Approximate values: calculated results with some random noise added.

For the E(solute at interface) − E(solute in bulk In0.5Al0.5As) of the fluorine interstitial at the interface between In0.5Al0.5As and the InP(001) substrate (1.43·10¹⁴ at./cm²), approximate r2SCAN yields 0.01 eV.
We report the approximate r2SCAN E_seg,min for Ru in Ag at 450 K as about 0.06 eV.
For the conduction band step from the first layer to the second layer for the ZnS0.4375Se0.5625/GaAs heterojunction on GaAs(110) (remark: this method failed a lab check: barrier for electrons), the approximate HSE06+SOC value is 0.2 eV.
As for the Ta-O pair (TaW–OS) in 2H-WS2, the association energy (energy cost of separating the pair) for E_F at the CBM with approximate HSE06 comes out at about 0.28 eV.
Result for the Si-N pair (SiZr–NO) in monoclinic ZrO2, approximate r2SCAN level, metastable acceptor ionization energy (0/-): about 0.90 eV.
Estimated energy of the impurity replacing Ga in the third atomic layer of GaN with respect to the main interface site for Sn substituting for Al or Ga at the AlN/GaN(0001) interface (2.85·10¹⁴ at./cm²) (approximate HSE06): -0.01 eV.
We report the approximate r²SCAN+rVV10 with HSE06 band edges conduction band step from the substrate to the film for cubic BP(110) grown on trigonal CaMg2Bi2(0001) as 0.52 eV.
For a vertical BN/PtSeTe heterostructure of monolayers (remark: this method failed a lab check: barrier for holes), the valence band step from the top layer to the bottom layer at the approximate r²SCAN+rVV10 with HSE06 band edges level of theory is about 1.9 eV.
Note on YOBr on BiOCl (remark: this method failed a lab check: barrier for holes): valence band step from the top layer to the bottom layer with approximate r²SCAN+rVV10 with HSE06 band edges is about -0.42 eV.
With the approximate HSE06 functional, the association energy (energy cost of separating the pair) for neutral defects for the W-Sr pair (WHf–SrHf) in ordered Hf0.5Zr0.5O2 (No. 7, chemically ordered alloy) works out to 5.0 eV.
The table lists the approximate HSE06 metastable (3+/2+) triple donor level below the conduction band for Al on Zn's site next to N on O's site in InGaZnO4 (P2/m, an ordered alloy) as 2.42 eV.
With approximate HSE06, the E(solute at interface) − E(solute in bulk In0.5Al0.5As) for Ge in place of Al or In at the interface of In0.5Al0.5As on InP(001) (1.43×10¹⁴ per cm²) is 0.0 eV.
Next is the Ga-Ga pair (GaSn–GaSn) in alpha-SnO (No. 129), where approximate HSE06 puts the association energy (energy cost of separating the pair) for neutral defects at 0.35 eV.
Approximate HSE06 association energy (energy cost of separating the pair) for Ga_In^{×} + V_In′ → (Ga_In–V_In)′ for the vacancy-Ga pair (VIn–GaIn) in c-In2O3: about 0.91 eV.
For the Sc-Mg pair (ScZr–MgZr) in monoclinic ZrO2 (remark: the host may rearrange around Mg_Zr–Sc_Zr(0)), the approximate HSE06 association energy (energy cost of separating the pair) for neutral defects is 0.5 eV.
As for the vacancy-Hf pair (VO–HfAl) in rhombohedral perovskite LaAlO3, the association energy (energy cost of separating the pair) for E_F at the VBM with approximate HSE06 comes out at -1.0 eV.
Going by approximate r²SCAN+rVV10, the work of separation W_sep for the interface between Ni(111) and MgAl2O4(001) (remark: this method failed a lab check: a work of adhesion's change between two substrates) should be 1.3 J/m2.
